Neural-network predictions for known or invented materials (not first-principles results):

According to ML-r2SCAN, SrAlSiOx glass (Sr:Al:Si = 56:29:15) (remark: a learned potential made the glass) has a predicted bandgap with tail states of 3.72 eV.
At the ML-HSE06 level, AlTaSiOx glass (Al:Ta:Si = 67:17:16) (remark: a learned potential made the glass) shows a predicted bandgap with tail states of 5.13 eV.
According to ML-HSE06, Si-Li-Y-O-N glass (cation ratio Si:Li:Y = 43:35:22, N/(N+O) = 0.07) (remark: a learned potential made the glass) has a predicted bandgap with tail states of 4.95 eV.
According to ML-HSE06, amorphous Ga11Sb8S81 (remark: a learned potential made the glass) has a predicted band gap (tail states excluded) of 2.12 eV.
At the ML-r2SCAN+D3 level, Ga–Si–Se glass (15 at.% Ga, 22 at.% Si and 63 at.% Se) (remark: a learned potential made the glass) shows a predicted band gap (tail states excluded) of 2.11 eV.
According to ML-r2SCAN+D3, Ge–As–Se glass (14 at.% Ge, 33 at.% As and 53 at.% Se) (remark: a learned potential made the glass) has a predicted band gap (tail states excluded) of 1.66 eV.
At the ML-r2SCAN+D3 level, Ge–Si–As–Te–S glass (27 at.% Ge, 8 at.% Si, 5 at.% As, 6 at.% Te and 54 at.% S) (remark: a learned potential made the glass) shows a predicted band gap (tail states excluded) of 1.94 eV.
At the ML-r2SCAN level, SiTaAlTiOx glass (Si:Ta:Al:Ti = 46:25:21:8) (remark: a learned potential made the glass) shows a predicted bandgap with tail states of 3.36 eV.
At the ML-r2SCAN level, AlLaSiOx glass (Al:La:Si = 48:42:10) (remark: a learned potential made the glass) shows a predicted bandgap with tail states of 4.20 eV.
According to ML-HSE06, Si-Ta-Y-O-N glass (cation ratio Si:Ta:Y = 44:45:11, N/(N+O) = 0.2) (remark: a learned potential made the glass) has a predicted bandgap with tail states of 3.78 eV.
At the ML-HSE06 level, amorphous Si49Y45Mo6 oxynitride with 37% N (remark: a learned potential made the glass) shows a predicted bandgap with tail states of 3.67 eV.
At the ML-HSE06 level, Ge–Si–Te–Se glass (43 at.% Ge, 10 at.% Si, 10 at.% Te and 37 at.% Se) (remark: a learned potential made the glass) shows a predicted band gap (tail states excluded) of 1.69 eV.
According to ML-r2SCAN+D3, amorphous As16Ge7Te77 (remark: a learned potential made the glass) has a predicted band gap (tail states excluded) of 0.93 eV.
At the ML-HSE06 level, amorphous As12Pb7Te81 (remark: a learned potential made the glass) shows a predicted band gap (tail states excluded) of 1.15 eV.
According to ML-HSE06, amorphous Ge18Te82 (remark: a learned potential made the glass) has a predicted band gap (tail states excluded) of 1.23 eV.
According to ML-HSE06, GeAlYOx glass (Ge:Al:Y = 48:30:22) (remark: a learned potential made the glass) has a predicted bandgap with tail states of 4.92 eV.
According to ML-r2SCAN, gallium lanthanum oxide glass (La/(Ga+La) = 0.49) (remark: a learned potential made the glass) has a predicted bandgap with tail states of 3.73 eV.
At the ML-HSE06 level, amorphous Ga66Mg34 oxynitride with 40% N (remark: a learned potential made the glass) shows a predicted bandgap with tail states of 3.09 eV.
At the ML-HSE06 level, Ga–Ge–Sb–Se–S glass (14 at.% Ga, 34 at.% Ge, 17 at.% Sb, 16 at.% Se and 19 at.% S) (remark: a learned potential made the glass) shows a predicted band gap (tail states excluded) of 1.65 eV.
At the ML-r2SCAN+D3 level, Al–Ge–Se–S glass (25 at.% Al, 30 at.% Ge, 18 at.% Se and 27 at.% S) (remark: a learned potential made the glass) shows a predicted band gap (tail states excluded) of 1.87 eV.
At the ML-r2SCAN level, Mg-Si-O-N glass (cation ratio Mg:Si = 59:41, N/(N+O) = 0.16) (remark: a learned potential made the glass) shows a predicted bandgap with tail states of 3.36 eV.
According to ML-HSE06, AlSiScOx glass (Al:Si:Sc = 42:38:20) (remark: a learned potential made the glass) has a predicted bandgap with tail states of 5.57 eV.
At the ML-HSE06 level, amorphous Ge18Si18S64 (remark: a learned potential made the glass) shows a predicted band gap (tail states excluded) of 3.17 eV.
At the ML-r2SCAN level, Si-La-O-N glass (cation ratio Si:La = 55:45, N/(N+O) = 0.09) (remark: a learned potential made the glass) shows a predicted bandgap with tail states of 3.89 eV.
At the ML-HSE06 level, amorphous Si96Sc4 oxynitride with 12% N (remark: a learned potential made the glass) shows a predicted bandgap with tail states of 4.96 eV.
According to ML-HSE06, amorphous Sb38S51Te11 (remark: a learned potential made the glass) has a predicted band gap (tail states excluded) of 1.92 eV.
At the ML-HSE06 level, SrAlSiOx glass (Sr:Al:Si = 55:26:19) (remark: a learned potential made the glass) shows a predicted bandgap with tail states of 4.80 eV.
According to ML-r2SCAN+D3, Ge–Sb–Se glass (20 at.% Ge, 31 at.% Sb and 49 at.% Se) (remark: a learned potential made the glass) has a predicted band gap (tail states excluded) of 1.29 eV.
At the ML-HSE06 level, amorphous Mg82La13As5 oxide (remark: a learned potential made the glass) shows a predicted bandgap with tail states of 4.49 eV.
According to ML-r2SCAN, LaAlSiScOx glass (La:Al:Si:Sc = 42:23:23:12) (remark: a learned potential made the glass) has a predicted bandgap with tail states of 4.35 eV.
At the ML-HSE06 level, Ge–Te–Se glass (24 at.% Ge, 18 at.% Te and 58 at.% Se) (remark: a learned potential made the glass) shows a predicted band gap (tail states excluded) of 2.03 eV.
According to ML-r2SCAN, AlSrTaOx glass (Al:Sr:Ta = 49:33:18) (remark: a learned potential made the glass) has a predicted bandgap with tail states of 4.12 eV.